compound & method & remark & Young's modulus [GPa] \\
\hline
amorphous Mn51Zr39B10 oxide & ML-r2SCAN+rVV10 & a learned potential made the glass & 69 \\
amorphous Zn57Ta32Zr11 oxide & ML-r2SCAN+rVV10 & a learned potential made the glass & 98 \\
amorphous Zr44Ta31Sr25 oxide & ML-r2SCAN+rVV10 & a learned potential made the glass & 95 \\
melt-quenched amorphous Ti0.48Zr0.34Ba0.18O1.82 & ML-r2SCAN+rVV10 & a learned potential made the glass & 98 \\